| Formula | Space group | Case | Method | Remark | Result |
|---|---|---|---|---|---|
| Rh3 Se8 | #148 | - | ML-r2SCAN+rVV10 | - | least unscreened plasma energy over polarisations 1.3 eV |
| Ag1 La3 Zn3 | #12 | - | ML-r²SCAN | - | sunlight absorbed by an opaque piece 34 % |
| N18 Na53 Rb1 | #156 | - | ML-HSE | - | volume 21 Å³ per atom |
| manganese | #166 | - | ML-r2SCAN+rVV10 | - | universal anisotropy index 0.9 |
| Ge1 Ni2 Ti1 | #225 | neutral Ni monovacancy, under nickel-rich conditions | ML-r²SCAN | - | unrelaxed formation energy 0.6 eV |
| Ga0.375Al0.625N/Al0.625In0.375N heterojunction on Al0.1875Ga0.8125N(0001) | - | - | ML-HSE06 with spin–orbit coupling | - | predicted first layer's gap 4.4 eV |
| boron-nitrogen glass (8 at.% B and 92 at.% N, 3.100 g/cc) | - | - | ML-r2SCAN+rVV10 | a learned potential made the glass; the potential biases the coordination | mean coordination 4 |
| O7 Pb3 Ru1 | #65 | - | ML-r2SCAN+U | - | largest spin moment within a sphere 1.2 μB |